Calculated results with some random noise added

| Compound | Space group | Case | Functional | Remark | Result |
|---|---|---|---|---|---|
| HfZrO4 | Pc | Mg_Hf substitution next to tungsten at a hafnium site, an ordered alloy | approximate HSE06 | some electrons of Mg_Hf–W_Hf(-5) may be the host's own; Mg_Hf–W_Hf(-5) may not be converged; some electrons of Mg_Hf–W_Hf(-6) may be the host's own; Mg_Hf–W_Hf(-6) may not be converged | transition level above valence band (-5/-6) 5.62 eV |
| monoclinic ZrO2 | P21/c | Al on the Zr sublattice adjacent to N occupying one O site | approximate HSE06 | the host may rearrange around Al_Zr–N_O(0) | thermodynamic charge transition level (+2/0) from the valence band 3.07 eV |
| corundum (Al2O3) | - | C in place of one O atom next to Y on the Al site | approximate HSE06 | - | ε(0/-1) above the valence band maximum 3.72 eV |
| monoclinic HfO2 | P21/c | F_O-Sc_Hf complex | approximate HSE06 | - | ε(+1/0) referenced to the valence band edge 0.04 eV |